Estimated by a model fitted to DFT

ML-predicted r2SCAN+rVV10 gives the Co2Al9(001)/PbF2(110) interface (remark: this method failed a lab check: work of separation) a work of separation per unit area of 0.95 J/m2.